Machine-learning estimates for materials that may not exist

ML-r2SCAN+rVV10 with HSE06 band edges predicts that Mo(110) deposited on C(110) (diamond type) has an n-type Schottky barrier of 4.1 eV.
ML-r2SCAN+rVV10 with HSE06 band edges gives Ta(110) deposited on trigonal boria-structured B₂O₃(011̄1) an n-type Schottky barrier of 3.3 eV.
ML-r2SCAN+rVV10 with HSE06 band edges gives Pt(001) deposited on monazite-structured LaPO₄(001) an n-type Schottky barrier of 4.2 eV.
ML-r2SCAN+rVV10 with HSE06 band edges predicts that NiAl(110) deposited on TiO2-terminated cubic perovskite-structured BaTiO₃(001) has an n-type Schottky barrier of 0.0 eV.
ML-r2SCAN+rVV10 with HSE06 band edges gives Cu₃Au(111) deposited on matlockite-structured LaOBr(001) an n-type Schottky barrier of 1.7 eV.
ML-r2SCAN+rVV10 with HSE06 band edges predicts that Ru(0001) on LaScO3(100) (orthorhombic perovskite structure) has an n-type Schottky barrier of 2.4 eV.
ML-r2SCAN+rVV10 with HSE06 band edges predicts that Pt₃Sn(111) deposited on Ca-terminated orthorhombic perovskite-structured CaTiO₃(010) has an n-type Schottky barrier of 1.4 eV.
ML-r2SCAN+rVV10 with HSE06 band edges predicts that Co(0001) on In2O3(0001) (corundum structure) has an n-type Schottky barrier of -0.3 eV.